# ML estimates for materials that may not exist (not calculations)

[ML-r²SCAN+rVV10 with HSE06 band edges] F-43m BN(110) on P4/nmm BiOBr(001): Ev(BN) - Ev(BiOBr) = 0.10 eV
[ML-r²SCAN+rVV10 with HSE06 band edges] Fm-3m Mg2Ge(110) on Fm-3m CaF2(110): Ev(Mg2Ge) - Ev(CaF2) = 7.04 eV